A fitted model's guesses for known or invented materials (not first-principles results).

formula & space group & method & shear modulus G [GPa] \\
\hline
GdSbHf6O16 & P1 & ML-DFT-r2SCAN & 88 \\
Na3GdI3Cl3 & R3 & ML-r2SCAN+rVV10 & 7.5 \\
YPt3Be2 & P6/mmm & ML-DFT-PBEsol & 101 \\
ScHf2NbN4 & P2/m & ML-DFT-r2SCAN & 172 \\
NdCo7AgSn42Hg15 & P-4m2 & ML-DFT-r2SCAN & 21.1 \\
Sr2Ca3Ag2 & C2/m & ML-DFT-r2SCAN & 9.6 \\
Ag2Co3TiSe8 & R-3m & ML-DFT-r2SCAN & 23.8 \\
Ca2PbZrO6 & R-3 & ML-DFT-r2SCAN & 69 \\
K3SeI & Pnma & ML-r2SCAN+rVV10 & 6.3 \\
Ba2CaRhO6 & C2/c & ML-r2SCAN+U & 50 \\
Gd2V2O7 & C2 & ML-DFT-r2SCAN & 52 \\
PrMgPS & P3m1 & ML-r2SCAN+rVV10 & 31.3 \\